All values below are estimates from a machine-learned model of what the named method would give, not calculations or measurements. Some random noise has been added.

Here the interfacial work of separation (both surfaces relaxed, impurity retained by the one that binds it more strongly) for an interface holding S at a dose of 2.9e14 cm^-2 between Ag(111) and TaN-ended ε-Fe2N-type Ta2N(-12-11) (remark: not checked against measurements) is given by surrogate r2SCAN as 1.0 J/m².
We report the surrogate r2SCAN impurity-modified work of separation for an overlayer of Pb(111) on molybdenum disilicide-type MoSi2(001) with Mg impurities at 1.1e15 cm⁻² at the buried interface (remark: not checked against measurements) as 1.2 J/m².
For the work of adhesion (energy per area to part the interface into relaxed surfaces, leaving the impurity where the energy is lower) for an interface holding 5.3 atoms/nm² of S between Co(0001) and Y2SiO5(-111) (X2 oxyorthosilicate structure) (remark: this method failed a lab check: a work of adhesion's change between two substrates), the surrogate r2SCAN+rVV10 value is 0.7 J/m².
Here the relaxed separation work (lower of the values for leaving the impurity on the film or on the substrate) for In(101) on δ-MoN-type MoN(0001) with H at an areal density of 10.6 nm^-2 trapped beneath the film (remark: not checked against measurements) is given by surrogate r2SCAN as about 0.1 J/m².
If surrogate r2SCAN+rVV10 is used for W(110) on rock salt-type TiC(110) with 0.50 ML of F trapped beneath the film (remark: this method has passed no lab check, and failed one on pairs that react), the resulting film-substrate work of separation (including relaxation, with the impurity remaining on the surface where it is more stable) is 1.5 J/m2.
The relaxed film-substrate work of separation for the interface between Nb(110) and TiAl-ended antiperovskite-type Ti3AlC(111) containing 0.96 ML of Cr (remark: this method has passed no lab check, and failed one on pairs that react), according to surrogate r2SCAN+rVV10, is 4.69 J/m2.
Entry for Au(001) on NiGe(011) (MnP structure) with 3.7 atoms/nm² of N where the two meet (remark: this method has passed no lab check, and failed one on pairs that react): surrogate r2SCAN+rVV10 relaxed work of adhesion = about 1.9 J/m².
The surrogate r2SCAN+rVV10 value of the relaxed separation work (lower of the values for leaving the impurity on the film or on the substrate) for the interface between Zn(0001) and CrB-type NbB(111) containing 4.9 atoms of Cl per square nanometre (remark: this method has passed no lab check, and failed one on pairs that react) is 0.75 J/m².
Checked the surrogate r2SCAN work of separation after relaxation for Co(0001) deposited over H at a dose of 7.7e14 cm^-2 on Ti-ended PbTiO3(100) (tetragonal perovskite structure) (remark: not checked against measurements) and got 1.1 J/m2.
The surrogate r2SCAN functional places the relaxed separation work for Co(0001) deposited over F impurities at 4.1e14 cm⁻² on Y2SiO5(001) (X2 oxyorthosilicate structure) (remark: not checked against measurements) at 1.1 J/m².
The table lists the surrogate r2SCAN+rVV10 work of separation for a layer of Ni(001) on a substrate of corundum-type Al2O3(11-20) with an amount of H equivalent to 0.67 ML sandwiched between them (remark: this method failed a lab check: a work of adhesion's change between two substrates) as about 0.9 J/m2.
Within surrogate r2SCAN, the separation energy per unit area (after relaxation, impurity kept on the side that minimizes the energy) for the Ni(001)/baddeleyite-type ZrO2(-111) boundary decorated with F at a coverage of 1/4 ML (remark: not checked against measurements) comes to about 1.1 J/m2.
In this work, the relaxed work of separation (cost per unit area of detaching the film, with the impurity on the more favourable face) for Ru(0001)/SrF2(110) (fluorite structure) with C impurities at 5.3e14 cm⁻² between film and substrate (remark: not checked against measurements) at the surrogate r2SCAN level is 0.06 J/m².
Our surrogate r2SCAN+rVV10 estimate of the relaxed work of separation for the Ag(001)/Mo2C(111) (ζ-Fe2N structure) junction incorporating S at a coverage of 0.18 ML (remark: this method has passed no lab check, and failed one on pairs that react) is about 1.82 J/m².
Checked the surrogate r2SCAN film-substrate work of separation (including relaxation, with the impurity remaining on the surface where it is more stable) for Ag(001) on ruthenium diboride-type RuB2(110) with Cl at 6.1 atoms per nm² where the two meet (remark: not checked against measurements) and got 0.3 J/m2.
System: an overlayer of Be(0001) on Mo-ended rhombohedral MoB2-type MoB2(0001) with 0.14 ML of F at the buried interface (remark: this method has passed no lab check, and failed one on pairs that react); functional: surrogate r2SCAN+rVV10; separation energy per unit area (after relaxation, impurity kept on the side that minimizes the energy): 2.8 J/m².
Estimated work of separation for the TiN(001)/OsO2(110) (rutile structure) boundary decorated with C at an areal density of 10.0 nm^-2 (remark: not checked against measurements) (surrogate r2SCAN): 1.0 J/m2.
